According to ML-DFT-r2SCAN, Ti$_{6}$Ge$_{5}$ [Ibam, #72] has a universal anisotropy index A^U of 0.07.

At the ML-DFT-r2SCAN level, Hf4SnMo12AuC5 [P-6m2] shows a universal anisotropy index A^U of 0.12.